Estimates, from a fitted model

Columns: ML-estimated forbidden gap [electron-volts]; ML-estimated highest optical phonon frequency [meV]
Co0.1Ne0.9 is 12.82, 172
Er3N9OSi5 (Pbcm) is 4.04, 133
Cs2Zn3Te4 is 2.71, 25.2
Mn0.15Zn0.85SiN2 is 3.93, 119
MgSe2 is 2.50, 36.1
Zn0.3468Mg0.0182Ga0.453S is 3.48, 50.3
Mg0.744Co0.186Zn2.022Ga0.048O3 is 3.48, 77.1
Li0.08K0.92TaTeO6 is 3.53, 116
Ca6Cu3I6O12W2 is 2.66, 101
Cs6I4S is 3.83, 17.5
Ba3BiF3S3 is 1.92, 44.8
Cl6InKRb2 is 4.55, 38.4
SnAlBS1.6Se2.4 is 2.15, 97.3
Rb0.69Ag0.31F is 4.59, 35.8
Rb3Al13S21 is 3.90, 68.9
ordered Sb2Se1.5Te1.5 is 0.37, 22.8
In0.99Ga0.01As0.05P0.95 is 1.32, 40.7
Ta0.2Nb0.8O2F (Pm-3m) is 3.26, 112
NdPSe3 is 1.78, 48.5
Zn0.38Cu0.62F2 is 4.19, 73.0
BiBrCuS (P4/nmm) is 1.11, 35.4
AgN2P is 3.47, 135
Ca4Ga6GdN3O19 is 3.90, 139
AlAs0.48P0.52 is 2.17, 54.1